Approximate values: calculated results with some random noise added.

According to approximate r2SCAN+rVV10 with HSE06 band edges, the electron injection barrier for a CsCl-type PrCd(100)/β-In2S3(001) Schottky contact (remark: this method failed a lab check: a barrier's change between two metals on one substrate; 4f levels left out) equals -0.52 eV.
Approximate r²SCAN predicts the highest TS energy among impurity hops for vacancy-assisted diffusion of substitutional Pt on Rh sites in fcc Rh to be about 2.1 eV.
Evaluating the binding energy Eb (> 0 is attractive) for F_{O}^{+} + H_{i}^{+} ⇌ (F_{O}-H_{i})^{2+} for a nearest-neighbor F_{O}–H_{i} pair in cubic In2O3 with approximate HSE06 gives about -0.22 eV.
Approximate HSE06 + SOC | Sb for Ge in plane 2 (site 7, with 1 Ti, 2 Ge and 1 Si as neighbours) at a contact of amorphous Ti0.50(Si,Ge)0.50 on Si0.5Ge0.5, wide sample 9 | electron SBH shift | -0.36 eV
The table lists the approximate r²SCAN per-defect segregation energy for the Mo Σ7(123) GB with interstitial S at site 1 and substitutional O at the compressed site (2× supercell) as -2.35 eV.
At the approximate PBE0 level, the E(2+/+) - E_VBM for a nearest-neighbor Cl_{O}–V_{O} pair in alpha-Al2O3 is about 3.96 eV.
We report the approximate HSE06 + SOC conduction band offset ΔEc (positive if lower in In0.625Ga0.375As) for In0.625Ga0.375As/In0.8125Ga0.1875As0.4375P0.5625 on InP(001) as 0.0 eV.
Here the highest TS energy among impurity hops for vacancy-assisted diffusion of substitutional La on Al sites in corundum Al2O3 (3- charge state) (remark: The lowest form has the vacancy as far from the guest as the definition allows, so they may repel, and be kept together only by the definition) is given by approximate r²SCAN as about 2.58 eV.
Note on the As-doped a-Ti0.62Si0.38/Si contact (sample 1, dopant on Si site 8 in the film, coordination 6 Ti + 2 Si): segregation energy relative to the bulk with approximate r2SCAN (Ansatz, on VASP's structure) is -0.8 eV.
Within approximate r2SCAN+rVV10 with HSE06 band edges, the conduction band offset ΔEc (positive if lower in Mo0.5W0.5Se2) for monolayer PtSeTe stacked on monolayer W0.5Mo0.5Se2 comes to about 0.39 eV.
For the interface of In0.3125Al0.6875As0.1875P0.8125 with Ga0.125Al0.875As, pseudomorphic on Al0.875Ga0.125As(001), the valence band offset ΔEv (positive if lower in Al0.875Ga0.125As) at the approximate HSE06 + SOC level of theory is -0.1 eV.
Turning to In_{i} migration in polar orthorhombic HfO2 (1+ charge state), the approximate r²SCAN upper bound to the energy barrier for 2D migration in the (0 1 0) plane amounts to about 1.49 eV.
Within approximate HSE06, the metastable E(2+/+) - E_VBM for a nearest-neighbor C_{O}–Mo_{In} pair in cubic In2O3 (remark: a level of C_O–Mo_In may be missing) comes to 2.2 eV.
Density functional theory with approximate HSE06 puts the partitioning energy (bulk Al0.25Ga0.75N minus bulk GaN) for the Cd-for-Al or Cd-for-Ga substitution at the heterointerface of Al0.25Ga0.75N on (0001)-oriented GaN (2.85 x 10^14 cm^-2) at about 0.0 eV.
